Approximate values: calculated results with some random noise added.

The approximate r²SCAN functional places the segregation energy normalized by the number of defects for the Cu Σ17(410) GB with S interstitials at both site 1 and site 3 at about -1.1 eV.
In the approximate r²SCAN description of the Te–vacancy pair moving on the Si sublattice in 4H-silicon carbide (P6₃mc, q=-2), the energy of the highest-lying transition state in which the impurity atom moves is 2.41 eV.
We report the approximate HSE pairing energy (energy cost of separating the pair) for neutral pair from neutral constituents for the Y–P complex (Y_Hf–P_Si) in zircon-type hafnium silicate as 6.82 eV.
With the approximate HSE functional, the pairing energy (energy cost of separating the pair) for neutral pair from neutral constituents for the As–Al complex (As_N–Al_Ga) in hexagonal gallium nitride works out to about -1.30 eV.
With the approximate r²SCAN functional, the formation energy of a vacancy for the Pt–vacancy pair moving on the Rh sublattice in fcc rhodium (Fm3̄m) works out to about 1.41 eV.
In the case of the Sn–Sn complex (Sn_Ga–Sn_Ga) in IGZO (P2/m, an ordered alloy), the pairing energy (energy cost of separating the pair) for Fermi level at the valence band maximum from approximate HSE is about -0.72 eV.
The predicted ε(+2/+1) − Ev for the vacancy–Ga complex (Va_O–Ga_Sn) in rutile tin dioxide (P4₂/mnm), using approximate HSE, is 0.70 eV.
The dopant segregation energy (interface minus Si bulk) obtained with approximate r²SCAN for Se in place of Ge or Si at the interface of Si0.75Ge0.25 on Si(001) (0.84×10¹⁴ per cm²) (remark: the alloy is an ordered stand-in) is about -0.1 eV.
Entry for the sulfur impurity occupying silicon site 3 in plane 3, surrounded by 4 Si, at an amorphous Hf₀.₅₀Si₀.₅₀ contact on silicon (sample 4): approximate HSE06 + spin-orbit coupling segregation energy E_seg from the bulk = about -0.95 eV.
Modelling the Ti₅Te₄(110) (I4/m)/SnS(100) (Pnma) interface (remark: this method failed a lab check: a barrier's change between two metals on one substrate) with approximate r2SCAN+rVV10 with HSE06 band edges, one finds that the Schottky barrier to the conduction band is 0.71 eV.
[approximate r2SCAN+rVV10] The W_sep for P63mc ZnS(10-10) on Pc Ag2ZnSiS4(010) is about 0.46 J/m^2.
The predicted VBO (BiTeI − HfSe₂) for HfSe₂/BiTeI bilayer (remark: this method failed a lab check: barrier for holes), using approximate r2SCAN+rVV10 with HSE06 band edges, is about -0.71 eV.
The predicted ΔE_seg (deepest site) for Ti-doped Au at 750 K, using approximate r²SCAN, is -0.27 eV.
Our approximate HSE06 + spin-orbit coupling estimate of the VBO (Si₀.₂₁₈₇₅Ge₀.₇₈₁₂₅ − Si) for Si0.21875Ge0.78125/Si on Ge(001) is about 0.18 eV.
We report the approximate r2SCAN+rVV10 with HSE06 band edges Schottky barrier to the conduction band for Ag(001) bonded to WO₃(010) as about -0.4 eV.
Approximate r2SCAN+rVV10 with HSE06 band edges | ZrO₂(111) (Fm3̄m) with a GeTe(100) (Fm3̄m) overlayer | CBO (GeTe − ZrO₂) | -0.41 eV
